Machine-learning estimates, not calculations

We ran surrogate r2SCAN+rVV10 on AlN (10$\bar{1}$0) on MgSiN$_{2}$ (120) and found that its ideal work of separation is 4.79 J m⁻².
When SrSn$_{2}$As$_{2}$ (0001) on WN (0001) is calculated with surrogate r2SCAN+rVV10, the ideal work of separation is 1.83 J m⁻².
We ran surrogate r2SCAN+rVV10 on Fm-3m Co2FeAl(111) on R-3m RbSmO2(0001) (remark: this method failed a lab check: work of separation) and found that its ideal work of separation is 0.47 J m⁻².
We ran surrogate r2SCAN+rVV10 on MgCu$_{2}$ (100) on MoGe$_{2}$ (101) and found that its ideal work of separation is 2.6 J m⁻².
When CuGaS$_{2}$ (110) on Rb$_{2}$PtS$_{2}$ (001) is calculated with surrogate r2SCAN+rVV10, the ideal work of separation is 0.4 J m⁻².
We ran surrogate r2SCAN+rVV10 on Y$_{4}$C$_{5}$ (010) on LaTaO$_{4}$ (011) (remark: this method failed a lab check: work of separation) and found that its ideal work of separation is 1.61 J m⁻².
When LuIr$_{2}$ (111) on ZnCN$_{2}$ (100) is calculated with surrogate r2SCAN+rVV10 (remark: this method failed a lab check: work of separation), the ideal work of separation is 2.03 J m⁻².
We ran surrogate r2SCAN+rVV10 on BiOBr (001) on RbN$_{3}$ (001) and found that its ideal work of separation is 0.23 J m⁻².
When MgH$_{2}$ (101) on Bi$_{2}$SiO$_{5}$ (100) is calculated with surrogate r2SCAN+rVV10, the ideal work of separation is 1.66 J m⁻².
We ran surrogate r2SCAN+rVV10 on NbAu$_{2}$ (10$\bar{1}$0) on Pd$_{3}$Sn (110) and found that its ideal work of separation is 4.01 J m⁻².
We ran surrogate r2SCAN+rVV10 on body-centered cubic W (111) on tetragonal YSi$_{2}$ (101) and found that its ideal work of separation is 4.38 J m⁻².
We ran surrogate r2SCAN+rVV10 on V$_{3}$Sb (100) on VB (010) and found that its ideal work of separation is 5.17 J m⁻².
When I-4 Ti3Ge(110) on Fm-3m Rh(110) is calculated with surrogate r2SCAN+rVV10, the ideal work of separation is 5.17 J m⁻².
When Pt$_{3}$Ge$_{2}$ (001) on SrTa$_{2}$O$_{6}$ (101) is calculated with surrogate r2SCAN+rVV10 (remark: this method failed a lab check: work of separation), the ideal work of separation is 0.99 J m⁻².
When Pd₂Si(11-21) [P-62m]/RbLaS₂(0001) [R-3m] is calculated with surrogate r2SCAN+rVV10 (remark: this method failed a lab check: work of separation), the ideal work of separation is 0.35 J m⁻².
We ran surrogate r2SCAN+rVV10 on Nb$_{3}$Pt (100) on Ni$_{2}$Si (100) and found that its ideal work of separation is 4.66 J m⁻².
We ran surrogate r2SCAN+rVV10 on Gd$_{2}$BiO$_{2}$ (101) on ThNi$_{2}$ (10$\bar{1}$0) and found that its ideal work of separation is 2.18 J m⁻².
When Nb$_{5}$Si$_{3}$ (101) on Pd$_{3}$Sn (111) is calculated with surrogate r2SCAN+rVV10, the ideal work of separation is 3.31 J m⁻².
When P42/mnm Ti2N(210) on P4/mbm Nb3B2(100) is calculated with surrogate r2SCAN+rVV10, the ideal work of separation is 4.27 J m⁻².
We ran surrogate r2SCAN+rVV10 on Fe$_{4}$N (110) on hexagonal YSi$_{2}$ (10$\bar{1}$0) and found that its ideal work of separation is 3.27 J m⁻².
We ran surrogate r2SCAN+rVV10 on W$_{5}$Si$_{3}$ (101) on Be (10$\bar{1}$1) and found that its ideal work of separation is 3.44 J m⁻².
We ran surrogate r2SCAN+rVV10 on CoSi (111) on Pt$_{2}$Te$_{3}$ (0001) and found that its ideal work of separation is 1.66 J m⁻².
When Cmcm YBO3(100) on F-43m ScPtSb(110) is calculated with surrogate r2SCAN+rVV10, the ideal work of separation is 1.65 J m⁻².
When HfH$_{2}$ (112) on CsCuO (100) is calculated with surrogate r2SCAN+rVV10 (remark: this method failed a lab check: work of separation), the ideal work of separation is 1.55 J m⁻².
We ran surrogate r2SCAN+rVV10 on Cs (100) on IrGe$_{4}$ (10$\bar{1}$1) and found that its ideal work of separation is 1.25 J m⁻².
When hexagonal Co (0001) on Zn$_{2}$V$_{2}$O$_{7}$ (110) is calculated with surrogate r2SCAN+rVV10 (remark: this method failed a lab check: work of separation), the ideal work of separation is 1.54 J m⁻².
When NbB (010) covered by Ni (001) is calculated with surrogate r2SCAN+rVV10 (remark: this method has passed no lab check, and failed one on pairs that react), the ideal work of separation is 4.74 J m⁻².
We ran surrogate r2SCAN+rVV10 on Pd (111) on rhombohedral Ga$_{2}$O$_{3}$ (0001) (remark: this method failed a lab check: work of separation) and found that its ideal work of separation is 1.76 J m⁻².
We ran surrogate r2SCAN+rVV10 on FePt (001) on RbBr (110) (remark: this method failed a lab check: work of separation) and found that its ideal work of separation is 0.44 J m⁻².
When TiRe (110) on HfSiO$_{4}$ (110) is calculated with surrogate r2SCAN+rVV10 (remark: this method failed a lab check: work of separation), the ideal work of separation is 1.79 J m⁻².
When KCl (001) covered by Sc (0001) is calculated with surrogate r2SCAN+rVV10 (remark: this method failed a lab check: a work of adhesion's change between two substrates), the ideal work of separation is 0.47 J m⁻².
We ran surrogate r2SCAN+rVV10 on RhSi (111) on Ca (111) and found that its ideal work of separation is 3.06 J m⁻².